These calculated values have been blurred a little, so none is exact

| Crystal | Symmetry | Case | Method | Result |
|---|---|---|---|---|
| bixbyite In2O3 | Ia-3 | Mg on the In site paired with N at an O site | approximate HSE06 | +1/-1 level, VBM-referenced 2.1 eV |
| monoclinic ZrO2 | P21/c | Ga_Zr-Si_Zr complex | approximate HSE06 | 0/-1 charge-state transition energy above the VBM 1.1 eV |